## Pm-3m CsHgF3(110) covered by Pnnm OsP2(001)
ML-r²SCAN+rVV10 with HSE06 band edges results
band offset VBM(OsP2) − VBM(CsHgF3): 1.32 eV

## Pnma LaYO3(001) covered by F-43m HfPdSn(110)
ML-r²SCAN+rVV10 with HSE06 band edges results
band offset VBM(HfPdSn) − VBM(LaYO3): 3.53 eV

## Cmcm Al2TiO5(010) on R-3m Ba3V2O8(01-12)
ML-r²SCAN+rVV10 with HSE06 band edges results
band offset VBM(Al2TiO5) − VBM(Ba3V2O8): -0.37 eV

## Fm-3m CdF2(110) on I4mm CaSrTi2O6(100) [perovskite (110)]
ML-r²SCAN+rVV10 with HSE06 band edges results
band offset VBM(CdF2) − VBM(CaSrTi2O6): -2.93 eV

## Pbcn Rh2S3(100) on R-3 CaSnO3(0001)
ML-r²SCAN+rVV10 with HSE06 band edges results
band offset VBM(Rh2S3) − VBM(CaSnO3): 2.06 eV

## Pnma SrH2(100) covered by Fdd2 PtF4(100)
ML-r²SCAN+rVV10 with HSE06 band edges results
band offset VBM(PtF4) − VBM(SrH2): -0.62 eV

## Fd-3m C(110) covered by Fm-3m PbTe(111), fit 3
ML-r²SCAN+rVV10 with HSE06 band edges results
band offset VBM(PbTe) − VBM(C): 1.13 eV

## Fm-3m ScN(100) covered by Fm-3m KF(100)
ML-r²SCAN+rVV10 with HSE06 band edges results
band offset VBM(KF) − VBM(ScN): -5.86 eV